# Values estimated by a neural network for real and hypothetical materials

In in I4/mmm, dilute Au solute by ML-r2SCAN -> enthalpy of solution from the pure element 0.04 eV